tantalum aluminum oxide Ta₄AlO₂ [Cmcm]
functional: ML-r2SCAN+rVV10
predicted VBM–CBM gap: 0.00 eV

interface of β-(In₀.₂₅Ga₀.₇₅)₂O₃ with β-(Al₀.₁₂₅Ga₀.₈₇₅)₂O₃, strained to β-Ga₂O₃ (2̄01)
functional: an ML model of a dielectric-dependent hybrid with spin–orbit coupling
remark: this method failed a lab check
ΔE_c (second layer relative to the first layer): 0.35 eV

Rh(001) coating on LaInO₃(001)
functional: ML-r2SCAN+rVV10 with HSE06 band edges
Schottky barrier to the conduction band: 1.77 eV

FrLiAmHf₉O₆ [Pmmm]
functional: ML-r²SCAN
rigidity modulus: 62 GPa

(100) intermetallic Al₂VFe₉Cu₂ surface [P4mm]
functional: ML-r²SCAN
WF: 4.29 eV

intermetallic Rh₂Pt₉Cu [P4/mmm]
functional: ML-r²SCAN
plasma frequency: 5.44 eV

interface of In₀.₁₂₅Ga₀.₈₇₅As₀.₅₆₂₅P₀.₄₃₇₅ with InGaP (In fraction 0.3125), strained to GaAs (001)
functional: ML-HSE06 with spin–orbit coupling
remark: this method failed a lab check
ΔE_v (first layer relative to the second layer): 0.25 eV

amorphous As25Ge29Ga5S31Te10
functional: ML-r2SCAN+D3
remark: a learned potential made the glass
ΔE_f: -0.10 eV per atom

zinc copper selenide Zn₂CuSe₄ [C2/m]
functional: ML-r²SCAN
plasma frequency: 3.42 eV

Cu2CdSiTe3O [Cm]
functional: ML-r2SCANh
static ε_r: 11.8

melt-quenched amorphous GaAlOxNy (Ga:Al = 68:32, O:N = 71:29)
functional: ML-r²SCAN
remark: a learned potential made the glass
ΔE_f: -2.01 eV per atom

Na8Se3SO8 [Cm]
functional: ML-r²SCAN
predicted VBM–CBM gap: 2.54 eV